Values estimated by a neural network for possibly hypothetical materials (not calculations):

[ML-r2SCAN+rVV10] Sc3AsS3 (P41), (110) surface: ionization energy = 5.15 eV
[ML-r2SCAN] a-S₅₇In₂₈P₁₅ (remark: a learned potential made the glass): static dielectric constant = 14.8
[ML-r2SCAN] cubic Ag₂TeSe₄ (Fd3̄m): static dielectric constant = 17.4
[ML-r2SCAN with HSE06 band edges] orthorhombic Pr₂ScNbO₇ (Imma), antisite Nb on the Sc sublattice (Nb_Sc), in the growth that favours it most (remark: further charges may be stable): formation energy with Fermi level in mid gap = -2.07 eV
[ML-r2SCAN] a-SiO₂-La₂O₃ (32.5 mol% La₂O₃, balance SiO₂) (remark: a learned potential made the glass): formation energy = -3.36 eV/atom
[ML-r2SCAN+U+rVV10] trigonal CoAs₂O₆ (P3̄1m): formation energy = -1.45 eV per atom
[ML-r2SCAN] a-La₂O₃-Y₂O₃-Al₂O₃-SiO₂ (26.8 mol% Y₂O₃, 21.4 mol% SiO₂ and 16.1 mol% Al₂O₃, balance La₂O₃) (remark: a learned potential made the glass): formation energy = -3.47 eV/atom
[ML-r2SCAN] trigonal Sc₂WC₂N(112̄1) slab (P3̄m1): surface energy = 1.69 J/m²
[ML-r2SCAN+rVV10] monoclinic NbO(AsO₄) (P2₁/c) (remark: without LO-TO splitting): highest zone-center phonon = 1025 cm⁻¹
[ML-r2SCAN] body-centered cubic elemental tantalum, dilute limit of In doping: heat of solution from its element = 0.12 eV
[ML-r2SCAN+rVV10] triclinic C₁₂H₁₄N₂Se₂S₂ (P1̄): hole mass = 4.7 m_e
[ML-DD-RSH-CAM] monoclinic indium antimonate (InSbO₄) (P2₁/c), substitutional Rh on the In site (Rh_In) (remark: further charges may be stable): transition level above valence band (0/-1) = 4.07 eV